Task: estimate the ML-DFT (r2SCAN) result for CaCr2HgGeC (P-6).
Answer: highest plasma frequency 3.34 eV